Estimated by a model fitted to DFT

Q: What does surrogate r2SCAN+rVV10 give for the Cr2AlC(0001) (P6_3/mmc)/Mn2Au(110) (I4/mmm) interface?
A: The work of separation per unit area is 4.37 J m-2.

Q: What does surrogate r2SCAN+rVV10 give for the Mo2B(101) (I4/mcm)/Ta2Te3(20-1) (C2/m) interface?
A: The work of separation per unit area is 1.44 J m-2.